Estimates, from a fitted model

Columns: ML-estimated longitudinal sound velocity [km/s]; ML-estimated formation enthalpy [eV atom⁻¹]; ML-estimated highest optical mode frequency [cm^-1]
Zr3SiC2 7.5, -1.01, 610
ZrTa2 3.88, -0.05, 210
Ba0.42K4Sb7.58Sn4.42 2.86, -0.36, 190
Sc2.9204Al0.0596O4 8.8, -3.91, 680
tetragonal Gd1 I1 O4 Pr2 (space group #123) 4.27, -3.42, 570
Cu0.11Ag0.89InTe2 3.21, -0.30, 180
Ga3 Re1 4.87, -0.17, 280
N5 Sb3 4.46, 0.45, 920
Ni4Sb3.6Sn8.4 4.09, -0.22, 210
C1 Mg3 O6 Pt1 6.0, -2.23, 1400
Zr1.12Pd0.0294Cu0.9506Y0.9 4.03, -0.19, 200
S1 Si1 Sr3 4.37, -1.16, 300
C1 Cr1 O3 7.9, -1.87, 1500
F4 K1 Tl3 2.39, -1.98, 260
Ba0.92Ni4Sb7.2Sn4.8 4.27, -0.31, 210
cubic Ba0.92Ni4Sb2.4Si9.6 (space group #204) 5.9, -0.31, 420
BiCuTeSe 3.04, -0.26, 180
Sr2FeH2PbO6 4.67, -1.96, 1700
Eu2DyIn 2.63, -0.39, 120
Mo0.7W2.3N4 6.3, -0.38, 800
Fe1 Pd2 Sb2 Ti1 4.44, -0.49, 250
Pr0.2Ce0.8 2.43, -0.07, 170
La2 Re1 S5 4.46, -1.75, 400
SrFe2As1.9P0.1 4.41, -0.63, 290
As7 Cu9 Sc2 Zn3 4.58, -0.39, 260
Tm0.8Ce0.2 2.80, -0.06, 140
Ca1.7Mn0.3C2O6 6.5, -2.40, 1500
IBr3 1.97, -0.16, 240
Be2 Eu1 Sb2 4.14, -0.50, 430
cubic Mg1.94Cd0.06Si0.49Sn0.5Bi0.01 (space group #225) 5.7, -0.24, 280
Ba2GeS5 3.85, -1.55, 440